Output of a DFT surrogate for materials that may not exist (not first-principles results).

crystal & symmetry & system & method & remark & result \\
\hline
a-HfSiO₄–FeW interface, with 4.5 interfacial O atoms per nm² & - & - & ML-r2SCAN & a learned potential made the glass & work of separation W_sep without relaxation 1.5 J/m² \\
orthorhombic GdSi₂BiPt₄ & Ibca & - & ML-r2SCAN & - & plasma energy ħω_p (r2SCAN) 3.5 eV \\
(112)-oriented orthorhombic ordered Cs₀.₆Li₀.₄I surface & Pnma & - & ML-r²SCAN+rVV10 & - & surface energy σ 0.2 J/m² \\
GaAs/MgSe₁₋ₓTeₓ (x = 0.75) interface, coherently strained to (001)-oriented GaP & - & - & ML-HSE06+SOC & this method failed a lab check & VBM of GaAs relative to MgSe₀.₂₅Te₀.₇₅ 0.4 eV \\
Na(110) deposited on ReB₂(112̄0) & - & - & ML-r²SCAN+rVV10 & this method failed a lab check & work of separation W_sep 1.8 J/m² \\
Ca2MgAsN & P4/mmm & - & ML-r2SCAN & - & shear modulus G 64 GPa \\
Tl2Pb3UTe6 & I4/mmm & - & ML-r²SCAN+rVV10 & - & average electron effective mass 5 m_e \\
triclinic Al₁₇O₂₁N₃ & P1 & substitutional copper on the aluminum site (Cu_Al) & ML-r²SCAN with HSE06 band edges & further charges may be stable & E(−1/0) - E_VBM 2.3 eV \\